Neural-network predictions for real and hypothetical materials (not calculations):

Formula & Symmetry & System & Functional & Remark & Result \\
\hline
Li$_2$CdAl & #51 & - & ML-r²SCAN & - & rigidity modulus 31.0 GPa \\
amorphous Fe73B17Al10 & - & - & ML-r²SCAN & a learned potential made the glass & ρ 6.86 g/cc \\
MoNb$_3$B$_8$ & #191 & - & ML-r2SCAN, quasi-harmonic to first order & - & α$_V$/3 at 300 K (r2SCAN) 6.3 ppm/°C \\
TaN(10$\bar{1}$0) (P$\bar{6}$m2) on a ZnBr$_2$(0001) (P$\bar{3}$m1) substrate, lattice match 2 & - & - & ML-r2SCAN+rVV10 with HSE06 band edges & this method failed a lab check & electron barrier height 2.11 eV \\
P-421c Pd4Se(001) on P41212 TeO2(101) & - & - & ML-r2SCAN+rVV10 with HSE06 band edges & this method failed a lab check & electron barrier height 1.80 eV \\
Rb$_2$UO$_2$(Nb$_2$O$_7$) & #59 & rubidium vacancy, in the growth regime where the defect forms most readily & ML-r2SCAN with HSE06 band edges & further charges may be stable & ΔH$_f$ (E$_F$ = E$_{VBM}$ + E$_g$/2) 0.90 eV \\
K$_3$SnH$_6$PtO$_8$ & #33 & - & ML-HSE & without LO-TO splitting & top zone-centre optical mode 3769 1/cm \\
a-SiO$_2$/(La,Ce)O$_x$/a-HfO$_2$ (interlayer with La:Ce = 50:50 and 10.9×10¹⁴ cations cm⁻²) & - & - & ML-r²SCAN & a learned potential made the glass; this method failed a lab check; the HfO2 is largely crystalline & gate threshold voltage shift -0.543 V \\
Sc$_8$NbV$_7$O$_{32}$(011) surface & #1 & - & ML-r²SCAN & - & surface energy 0.76 J/m2 \\
ScF$_3$ & #62 & oxygen substitutional on fluorine, in the growth regime where the defect forms most readily & ML-r2SCAN with HSE06 band edges & further charges may be stable & ΔH$_f$ (E$_F$ = E$_{VBM}$ + E$_g$/2) 1.36 eV \\
β-Al$_{0.25}$In$_{0.5}$Ga$_{1.25}$O$_3$/β-(In$_{0.125}$Ga$_{0.875}$)$_2$O$_3$ heterojunction, pseudomorphic on β-Lu$_2$O$_3$(010) & - & - & an ML model of a dielectric-dependent hybrid+SOC & this method failed a lab check & electron barrier from β-Al$_{0.25}$In$_{0.5}$Ga$_{1.25}$O$_3$ into β-In$_{0.25}$Ga$_{1.75}$O$_3$ 0.03 eV \\
GdPSe$_3$S & #2 & S$_{\mathrm{i}}$ migration, path: the easiest & ML-r2SCAN+rVV10 on a learned potential's paths & - & migration barrier 0.59 eV \\
monolayer GaSe on Cd(10-10) & - & - & ML-r2SCAN+rVV10 with HSE06 band edges & this method failed a lab check & electron barrier height 0.73 eV \\
La$_3$Sn$_7$ deposited on F-terminated diamond(100) & - & - & ML-r²SCAN & - & interfacial energy per unit area (γ$_{int}$) -3.28 J/m2 \\
Ba$_2$TmTaO$_6$ & #225 & copper substitutional on oxygen & ML-DD-RSH-CAM & further charges may be stable; 4f levels left out & charge-state transition level (-/0) referenced to the VBM 4.86 eV \\
InGaAs (50% In)/InGaAs (25% In) heterojunction, pseudomorphic on GaAs(001) & - & - & ML-HSE06+SOC & this method failed a lab check & electron barrier from In$_{0.5}$Ga$_{0.5}$As into In$_{0.25}$Ga$_{0.75}$As 0.11 eV \\
InGaSb (18.75% In)/In$_{0.4375}$Al$_{0.125}$Ga$_{0.4375}$As heterojunction, pseudomorphic on InP(110) & - & - & ML-HSE06+SOC & this method failed a lab check & hole barrier from In$_{0.1875}$Ga$_{0.8125}$Sb into In$_{0.4375}$Al$_{0.125}$Ga$_{0.4375}$As 1.04 eV \\
FeRh$_6$Pd & #123 & - & ML-r2SCAN, quasi-harmonic to first order & - & α$_V$/3 at 300 K (r2SCAN) 9.7 ppm/°C \\
BiCu$_2$F$_6$(021) surface & #12 & - & ML-r²SCAN & - & work function Φ 5.46 eV \\
ordered CaTe$_{0.2}$S$_{0.8}$ & #119 & calcium vacancy, in the growth regime where the defect forms most readily & ML-r2SCAN+rVV10 with HSE06 band edges & further charges may be stable & ΔH$_f$ (E$_F$ = E$_{VBM}$ + E$_g$/2) 0.79 eV \\
β-Ga$_2$O$_3$/β-AlIn$_{0.25}$Ga$_{0.75}$O$_3$ heterojunction, pseudomorphic on β-Al$_{0.5}$Ga$_{1.5}$O$_3$(010) & - & - & an ML model of a dielectric-dependent hybrid+SOC & this method failed a lab check & electron barrier from β-Ga$_2$O$_3$ into β-AlIn$_{0.25}$Ga$_{0.75}$O$_3$ 0.61 eV \\
amorphous tin tungsten tantalum gallium oxide (Sn$_{0.55}$W$_{0.22}$Ta$_{0.18}$Ga$_{0.05}$O$_{2.285}$) & - & - & ML-r2SCAN with HSE06's shift & a learned potential made the glass; this method failed a lab check & predicted Tauc gap energy E$_T$ 3.75 eV \\
Sr$_2$TeO$_5$ & #15 & calculated at 300 K & ML-r²SCAN & - & lattice thermal conductivity without isotope scattering 2.59 W/mK \\
ordered Ba$_{0.75}$Ca$_{0.25}$HgS$_2$(112) surface & #30 & - & ML-r²SCAN & - & ionization potential 5.14 eV \\
crystalline Nb$_3$Ir deposited on HfO$_2$, with 2 interfacial O atoms per nm² & - & - & ML-r²SCAN & a learned potential made the glass; this method failed a lab check & eWF 3.99 eV \\
NbW$_2$H(101) surface & #63 & - & ML-GGA-PBEsol & - & work function Φ 4.58 eV \\
NbCoSe$_4$ homobilayer & - & - & ML-r2SCAN+rVV10 & this method failed a lab check & work of separation 0.357 J/m2 \\
Re-doped Al at 800 K & - & - & ML-r²SCAN & - & GB segregation free energy -0.29 eV \\
CaYNi & #12 & - & ML-r2SCAN+rVV10 & - & predicted bandgap energy 0.00 eV \\
Ge$_3$AlC & #221 & neutral carbon vacancy, C-rich chemical potentials & ML-r²SCAN & - & formation energy E$_f$ -0.24 eV \\
MgIrIn$_2$ & #225 & - & ML-r²SCAN & - & rigidity modulus 29.2 GPa \\
NiTa$_2$Te$_6$ & #162 & neutral tellurium vacancy, Te-rich chemical potentials & ML-r2SCAN+D4 & - & formation energy E$_f$ 1.80 eV \\